* crystalline ReZr on amorphous Al2O3: ML-r2SCAN meta-GGA (remark: a learned potential made the glass) unrelaxed work of separation 3.89 J/m²
* Nb3Cu gate electrode on amorphous SiO2: ML-r2SCAN meta-GGA (remark: a learned potential made the glass) unrelaxed work of separation 1.50 J/m²
* largely disordered AgPb gate electrode on amorphous ZrO2, with 7 O/nm² at the interface: ML-r2SCAN meta-GGA (remark: a learned potential made the glass) unrelaxed work of separation 2.80 J/m²
* Cd3Rh gate electrode on amorphous SiO2: ML-r2SCAN meta-GGA (remark: a learned potential made the glass) unrelaxed work of separation 0.17 J/m²
* largely disordered Pb3Ir gate electrode on amorphous Al2O3: ML-r2SCAN meta-GGA (remark: a learned potential made the glass) unrelaxed work of separation 0.34 J/m²
* crystalline TaAlN2 gate electrode on amorphous SiO2: ML-r2SCAN meta-GGA (remark: a learned potential made the glass) unrelaxed work of separation 1.59 J/m²
* Re3Pb gate electrode on amorphous Al2O3: ML-r2SCAN meta-GGA (remark: a learned potential made the glass) unrelaxed work of separation 0.22 J/m²
* Ba3Fe gate electrode on amorphous Al2O3: ML-r2SCAN meta-GGA (remark: a learned potential made the glass) unrelaxed work of separation 2.31 J/m²
* IrIn gate electrode on amorphous ZrO2: ML-r2SCAN meta-GGA (remark: a learned potential made the glass) unrelaxed work of separation 0.76 J/m²
* NiTa gate electrode on amorphous HfO2: ML-r2SCAN meta-GGA (remark: a learned potential made the glass) unrelaxed work of separation 3.00 J/m²
* crystalline W3ZrC4 on amorphous HfO2: ML-r2SCAN meta-GGA (remark: a learned potential made the glass) unrelaxed work of separation 1.83 J/m²
* crystalline MoScN2 gate electrode on amorphous Al2O3: ML-r2SCAN meta-GGA (remark: a learned potential made the glass) unrelaxed work of separation 1.46 J/m²
* Ru3Os gate electrode on amorphous ZrO2: ML-r2SCAN meta-GGA (remark: a learned potential made the glass) unrelaxed work of separation 2.15 J/m²
* Tc3Ag on amorphous HfO2: ML-r2SCAN meta-GGA (remark: a learned potential made the glass) unrelaxed work of separation 1.21 J/m²
* Ru3Ir gate electrode on amorphous Al2O3, with 7 O/nm² at the interface: ML-r2SCAN meta-GGA (remark: a learned potential made the glass) unrelaxed work of separation 1.49 J/m²
* crystalline Ti3IrN4 on amorphous HfSiO4 with 4.5 O/nm² between them: ML-r2SCAN meta-GGA (remark: a learned potential made the glass) unrelaxed work of separation 2.83 J/m²
* crystalline MoWC2 gate electrode on amorphous Al2O3: ML-r2SCAN meta-GGA (remark: a learned potential made the glass) unrelaxed work of separation 0.96 J/m²
* PbTa gate electrode on amorphous HfSiO4: ML-r2SCAN meta-GGA (remark: a learned potential made the glass) unrelaxed work of separation 0.15 J/m²
* largely disordered LaNi gate electrode on amorphous Al2O3: ML-r2SCAN meta-GGA (remark: a learned potential made the glass) unrelaxed work of separation 3.37 J/m²
* crystalline W3Zr gate electrode on amorphous ZrO2: ML-r2SCAN meta-GGA (remark: a learned potential made the glass) unrelaxed work of separation 3.83 J/m²
* crystalline Ta gate electrode on amorphous HfSiO4: ML-r2SCAN meta-GGA (remark: a learned potential made the glass) unrelaxed work of separation 2.56 J/m²
* crystalline HfScN2 gate electrode on amorphous Al2O3, with 7 O/nm² at the interface: ML-r2SCAN meta-GGA (remark: a learned potential made the glass) unrelaxed work of separation 4.12 J/m²
* La3Ni on amorphous HfO2: ML-r2SCAN meta-GGA (remark: a learned potential made the glass) unrelaxed work of separation 3.13 J/m²
* largely disordered MgSr gate electrode on amorphous HfO2, with 4.5 O/nm² at the interface: ML-r2SCAN meta-GGA (remark: a learned potential made the glass) unrelaxed work of separation 3.18 J/m²